# Approximate values from a learned model (not calculations)

Calculations on BaSrCa2Te4 [P4/mmm] with ML-r2SCAN meta-GGA yield a r2SCAN electronic dielectric constant of 5.7.

With ML-r²SCAN+rVV10 with HSE06 band edges, we obtain for a rhombohedral SbI3 (0001)/rhombohedral Bi2GeTe4 (0001) stack, coincidence cell 2 a VBM of SbI3 relative to Bi2GeTe4 of -1.2 eV.

Calculations on Lu6TeS3 [P21/m] with ML-r2SCAN meta-GGA yield a room-temperature resistivity of 135 μΩ·cm.

Calculations on the (010) surface of Fe5Co6Zn [Immm] with ML-r2SCAN meta-GGA yield a surface energy σ of 2.5 J/m2.

Calculations on the (102) surface of LaTi4Si7Ni35Se29 [Pc] with ML-r2SCAN meta-GGA yield a surface energy σ of 0.7 J/m2.

Calculations on the Pt7Cu–AlSb (110) interface with ML-r²SCAN with HSE06 band edges (remark: this method failed a lab check) yield an n-type Schottky barrier height of 1.0 eV.

Calculations on Tb on Li's site in LiGaW2O8 [P2/c] with ML-DD-RSH-CAM (remark: further charges may be stable; 4f levels left out) yield a (+1/0) charge transition level above the VBM of 5.0 eV.

Calculations on YTm2Cu3Ir2 [Cm] with ML-r2SCAN meta-GGA (remark: 4f levels left out) yield a predicted band gap of 0.0 eV.

Calculations on magnesium diffusion via vacancies in Mg (magnesium) [P63/mmc] (path: the easiest) with ML-r²SCAN on a learned potential's paths yield a migration energy barrier of 0.4 eV.

Calculations on Ge0.9375Sn0.0625/GaAs0.4375P0.5625 on Si0.53125Ge0.46875(001) with ML-HSE06+SOC (remark: this method failed a lab check) yield a VBM of Ge0.9375Sn0.0625 relative to GaAs0.4375P0.5625 of 1.0 eV.

Calculations on non-crystalline Zr0.55Y0.35Si0.1O1.82 with ML-r2SCAN meta-GGA (remark: a learned potential made the glass) yield a total dielectric constant (electronic + ionic) of 20.

With ML-r²SCAN+rVV10, we obtain for C8H10N2OS [P-1] a bulk modulus K of 13 GPa.

Calculations on the (20-1) surface of Ca2Cu2US5 [C2/m] with ML-r2SCAN meta-GGA yield an ionization energy of 4.8 eV.

With ML-r2SCAN meta-GGA, we obtain for a (001)-oriented ZrSb48 surface [Pmm2] an E_ads(N) from r2SCAN of 1.4 eV.

Calculations on the Au(F) alloy at 400 K with ML-r2SCAN meta-GGA yield a free energy of solute segregation to grain boundaries of -0.5 eV.

With ML-r²SCAN+U and HSE06, we obtain for LiMnBr3·2H2O [P-1] a static relative permittivity of 7.

With ML-r2SCAN meta-GGA, we obtain for ordered TaGa0.2Al0.8 [P4/mmm] a plasma energy ħω_p of 5.4 eV.

With ML-r²SCAN+rVV10 with HSE06 band edges, we obtain for an orthorhombic LaYO3 (110)/hexagonal CdS (11-20) stack a VBM of LaYO3 relative to CdS of -0.6 eV.

Calculations on Sc2NF3 [R-3m] with ML-r2SCAN meta-GGA yield a valence-band hole effective mass of 1.7 mₑ.

With ML-r²SCAN+rVV10, averaged at 300 K, we obtain for Cd2PCl [Pmc21] an average hole effective mass of 0.9 mₑ.

With ML-GW (G₀W₀@r²SCAN), we obtain for Sc3O4Cl [Cmcm] a predicted band gap of 7.0 eV.

Calculations on amorphous Ge0.6Si0.4O1.22N0.52 on 4H-SiC with ML-r²SCAN with hybrid band edges (remark: a learned potential made the glass; this method failed a lab check) yield an electron tunneling barrier of 0.7 eV.

Calculations on Mg2Zn3Pb10W5O30 [Pna21] with ML-r2SCAN meta-GGA yield an E_form of -1.9 eV per atom.

With ML-r²SCAN, from the Fermi surface, we obtain for HfTa8Mn3Te24 [P-31m] a ⟨ω_p⟩ of 1.6 eV.